Estimates, from a fitted model

The room-temperature ML-estimated band gap energy of Ge2 K1 Nb3 O12 comes to 3.6 eV.
Ag2 Cl3 K1 has a room-temperature ML-estimated bandgap of 4.5 eV.
Ba2 Gd2 O3 S2 features an ML-estimated bandgap of 3.72 electronvolts.
As for Zn(SbSe2)2, its ML-estimated band gap is 1.52 electronvolts.
In what follows, the ML-estimated band-gap energy of Cs0.08K0.92ScSe2 is taken as 2.3 electron-volts.
The ML-estimated bandgap of La0.18Ti3Bi3.82O12 is 3.21 eV.
OK so C1 Cr1 Cu1 Li1 O5 has an ML-estimated fundamental gap of 2.99 eV.
Chapter 3 focuses on As1 O8 Tm2 V1, with an ML-estimated E_g of 3.91 electron volts.